ML-r²SCAN predicts that Co in dilute solid solution in hexagonal zirconium (space group P63/mmc) has a heat of solution from its element of 1.00 eV. ML-r2SCAN+rVV10 gives amorphous Ta35Hf28Sr27Nb10 oxide (remark: a learned potential made the glass) a formation energy of -3.32 eV/atom. ML-r²SCAN predicts that monoclinic AgLaPdO3 (space group C2/m) has an estimated band gap of 0.30 eV. ML-r²SCAN gives rhombohedral Mg3Rh3Sb (space group R-3m) an estimated band gap of 0.00 eV.